Output of a DFT surrogate for real and hypothetical materials

Calculations on RhSb on Cd2SeTe(001) with ML-r²SCAN yield an interface energy of 0.81 J m-2.

Calculations on a film of ZrRu on InAlP2(110) with ML-r²SCAN yield an interface energy of 0.43 J m-2.

With ML-r²SCAN, we obtain for NbPtSi on InP(110) an interface energy of 1.14 J m-2.

Calculations on a film of Hf5Si3 on Ga2AsSb(001) with ML-r²SCAN yield an interface energy of 0.42 J m-2.